Output of a DFT surrogate for materials that may not exist.

[an ML model of the study of adsorption in HSE06+D4 (starting from r2SCAN's structures)] Mg3RhCu2In3 [P-62m], (10-10) surface: adsorption energy of S by HSE06+D4 = -1.84 eV
[an ML model of the study of adsorption in HSE06+D4 (starting from r2SCAN's structures)] Ca4Ag3SnIr4Rh3 [R3], (01-15) surface: adsorption energy of O by HSE06+D4 = -0.82 eV
[an ML model of the study of adsorption in HSE06+D4 (starting from r2SCAN's structures)] W2Si [Fddd], (1 0 1) surface: adsorption energy of O by HSE06+D4 = -1.74 eV
[ML-RPBE] Mo11RuSi24 [P1], (1 1 0) surface: adsorption energy of CO by RPBE = -1.54 eV